# Surrogate-model predictions for materials that may not exist (not simulated directly)

| formula | symmetry | system | functional | remark | result |
|---|---|---|---|---|---|
| ScZrAg₄(111) slab | P4/mmm, no. 123 | - | ML-r2SCAN meta-GGA | - | E_vac − E_F 3.79 eV |
| Sr₂Li₄CdTe₅ | P4/nmm, no. 129 | - | ML-HSE06+D3 | - | estimated bandgap energy 2.29 eV |
| La2Ni2Rh | Immm | (130) surface | an ML model of the study of adsorption in HSE06 (starting from r²SCAN's structures) | - | H adsorption energy (HSE06) -0.79 eV |
| Sr₄YZn₅InPd₆ | Cmmm, no. 65 | - | ML-r2SCAN meta-GGA | - | intraband plasma frequency 3.67 eV |
| InGaAs₂/amorphous CaₓSr₁₋ₓO (x = 0.6) interface | - | - | ML-r²SCAN with hybrid band edges | a learned potential made the glass; this method failed a lab check | conduction band discontinuity (barrier for electrons) 2.03 eV |
| Ta₃Fe₆S₁₄(112̄2) slab | P6̄m2, no. 187 | - | ML-r2SCAN meta-GGA | - | E_vac − E_F 5.41 eV |
| amorphous Hf73Se20Te7 oxide | - | - | ML-r²SCAN+rVV10 | a learned potential made the glass | Young's modulus of elasticity 107 GPa |
| ML SnSe₂/TiC(100) | - | - | ML-r²SCAN+rVV10 | - | unrelaxed interfacial cleavage energy 0.62 J/m^2 |